Learned estimates of DFT results for known or invented materials (not calculations)

Task: estimate the ML-DFT-r2SCAN result for Ir₄CuV₃Zr (No. 13).
Answer: ωp 2.89 eV

Task: estimate the ML-DFT-r2SCAN result for Lu4BeCu8B3Ir6Pt2 (P1).
Answer: ħω_p (r²SCAN) 3.07 eV